Surrogate-model predictions

Calculations on a rhombohedral YOF(01-12)/cubic ZnS(111)A stack with ML-r2SCAN+rVV10 yield an interface separation energy of 0.92 J m⁻². With ML-r2SCAN+rVV10, we obtain for a δ-NbN(100)/cubic Li2Te(111) stack (remark: this method failed a lab check: work of separation) an interface separation energy of 0.68 J m⁻². With ML-r2SCAN+rVV10, we obtain for La2SiO5(−101) with a Li(110) overlayer (remark: this method failed a lab check: a work of adhesion's change between two substrates) a work of interfacial separation per unit area of 0.94 J m⁻². With ML-r2SCAN+rVV10, we obtain for a hexagonal Cr2AlC(0001)/tetragonal Pd4Se(110) stack an interface separation energy of 5.37 J m⁻². With ML-r2SCAN+rVV10, we obtain for F-43m BeSe(110) on F-43m BN(110) an interface separation energy of 1.03 J m⁻². Calculations on a hexagonal Ho(0001)/cubic NbO(100) stack with ML-r2SCAN+rVV10 yield an interface separation energy of 3.13 J m⁻². With ML-r2SCAN+rVV10, we obtain for P63/mmc Zr(0001) on R-3m PdCoO2(0001) an interface separation energy of 6.15 J m⁻². With ML-r2SCAN+rVV10, we obtain for a hexagonal Hf(10-10)/rhombohedral CsICl2(12-32) stack (remark: this method failed a lab check: work of separation) an interface separation energy of 2.53 J m⁻². Calculations on a hexagonal ZrNi3(0001)/hexagonal Ru(0001) stack with ML-r2SCAN+rVV10 yield an interface separation energy of 5.24 J m⁻². With ML-r2SCAN+rVV10, we obtain for a fcc Cu(110)/Ruddlesden-Popper Ca3Ti2O7(100) stack (remark: this method failed a lab check: work of separation) an interface separation energy of 1.11 J m⁻². Calculations on a C15 ZrW2(110)/orthorhombic Ca3SiO(100) stack with ML-r2SCAN+rVV10 (remark: this method failed a lab check: work of separation) yield an interface separation energy of 1.84 J m⁻². With ML-r2SCAN+rVV10, we obtain for an orthorhombic Cu3Sn(100)/hexagonal MoN(11-20) stack an interface separation energy of 2.79 J m⁻². With ML-r2SCAN+rVV10, we obtain for a cubic LaB6(111)/antifluorite Na2O(111) stack (remark: this method failed a lab check: work of separation) an interface separation energy of 0.56 J m⁻². With ML-r2SCAN+rVV10, we obtain for a cubic LaB6(111)/TaN(10-11) (P-6m2) stack an interface separation energy of 2.81 J m⁻². Calculations on Fm-3m LaBi(100) on Pm-3m Ca3PN(100) with ML-r2SCAN+rVV10 (remark: this method failed a lab check: work of separation) yield an interface separation energy of 1.28 J m⁻². With ML-r2SCAN+rVV10, we obtain for a Heusler Co2FeSi(110)/orthorhombic Ca3AsN(100) stack (remark: this method failed a lab check: work of separation) an interface separation energy of 1.66 J m⁻². With ML-r2SCAN+rVV10, we obtain for P-421c Pd4Se(100) on Fd-3m YPt2(110) an interface separation energy of 3.46 J m⁻². With ML-r2SCAN+rVV10, we obtain for a rutile IrO2(100)/α-BiTaO4(010) stack (remark: this method failed a lab check: work of separation) an interface separation energy of 0.63 J m⁻². With ML-r2SCAN+rVV10, we obtain for an orthorhombic FeAl3Si2(110)/trigonal CaCd2Sb2(0001) stack (remark: this method failed a lab check: work of separation) an interface separation energy of 1.27 J m⁻². Calculations on a tetragonal Pd4S(100)/monoclinic Ga2O3(100) stack with ML-r2SCAN+rVV10 (remark: this method failed a lab check: work of separation) yield an interface separation energy of 1.17 J m⁻². Calculations on a B2 VTc(111)/cubic Rb2O(111) stack with ML-r2SCAN+rVV10 (remark: this method failed a lab check: work of separation) yield an interface separation energy of 0.58 J m⁻². Calculations on Fd-3m NdMg2(111) on P63/mmc Ti2AlN(0001) with ML-r2SCAN+rVV10 yield an interface separation energy of 2.91 J m⁻². Calculations on a tetragonal NbPd3(112)/hexagonal WSe2(0001) stack with ML-r2SCAN+rVV10 (remark: this method failed a lab check: work of separation) yield an interface separation energy of 1.11 J m⁻². Calculations on a hexagonal NbAu2(11-20)/cubic MnSe(100) stack with ML-r2SCAN+rVV10 (remark: this method failed a lab check: work of separation) yield an interface separation energy of 1.73 J m⁻². Calculations on a hexagonal NbAu2(10-10)/stannite Cu2CdGeTe4(110) stack with ML-r2SCAN+rVV10 (remark: this method failed a lab check: work of separation) yield an interface separation energy of 2.62 J m⁻². Calculations on Cmcm ZrSi2(010) on P63/mmc Tb(0001) with ML-r2SCAN+rVV10 yield an interface separation energy of 3.52 J m⁻². With ML-r2SCAN+rVV10, we obtain for Fm-3m Ni(100) on Cmcm FeAl6(001) an interface separation energy of 4.43 J m⁻². With ML-r2SCAN+rVV10, we obtain for a hexagonal AlB2(10-11)/cubic Mo3Ga(110) stack an interface separation energy of 4.31 J m⁻². With ML-r2SCAN+rVV10, we obtain for an orthorhombic NiGe(001)/tetragonal CrO2(101) stack an interface separation energy of 1.61 J m⁻². With ML-r2SCAN+rVV10, we obtain for a monoclinic Hf2Te(001)/tetragonal Zr5Te4(110) stack an interface separation energy of 1.43 J m⁻². Calculations on Pm-3m Fe4N(110) on Cmcm ZrSi2(001) with ML-r2SCAN+rVV10 yield an interface separation energy of 3.28 J m⁻². Calculations on a tetragonal Pd4Se(001)/orthorhombic Sr2Sn(100) stack with ML-r2SCAN+rVV10 (remark: this method failed a lab check: work of separation) yield an interface separation energy of 2.78 J m⁻².